Neural-network predictions (not simulated directly)

Task: estimate the ML-r²SCAN+rVV10 result for Sb(0001) on Sb2O3(100) (valentinite structure) (remark: this method failed a lab check).
Answer: interfacial work of separation 0.19 J m⁻²

Task: estimate the ML-r²SCAN+rVV10 result for a Ni(001) coating on Al-terminated 312 MAX-type Ti3AlC2(0001) (remark: this method failed a lab check).
Answer: interfacial work of separation 4.54 J m⁻²

Q: What does ML-r²SCAN+rVV10 give for a Rh(001) coating on rock salt-type TiC(110) (remark: this method failed a lab check)?
A: The interfacial work of separation is 5.43 J m⁻².

Q: What does ML-r²SCAN+rVV10 give for a Sc(0001) coating on rutile-type OsO2(101) (remark: this method failed a lab check)?
A: The interfacial work of separation is 5.77 J m⁻².

Task: estimate the ML-r²SCAN+rVV10 result for Pd(111) on Ta-ended Ta2B(001) (CuAl2 structure) (remark: this method failed a lab check).
Answer: interfacial work of separation 5.52 J m⁻²

Task: estimate the ML-r²SCAN+rVV10 result for a W(110) coating on calcite-type CaCO3(10−14) (remark: this method failed a lab check).
Answer: interfacial work of separation 0.85 J m⁻²

Task: estimate the ML-r²SCAN+rVV10 result for a Tl(0001) coating on orthorhombic perovskite-type NaTaO3(010) (remark: this method failed a lab check).
Answer: interfacial work of separation 0.40 J m⁻²

Task: estimate the ML-r²SCAN+rVV10 result for a Cu3Au(111) coating on GeO2(0001) (quartz type) (remark: this method failed a lab check).
Answer: interfacial work of separation 0.40 J m⁻²